Neural-network predictions for possibly hypothetical materials (not first-principles results).

When Zr2UAlSnSe10 (P21) is calculated with ML-r²SCAN+rVV10, the average electron effective mass is 2.38 m0.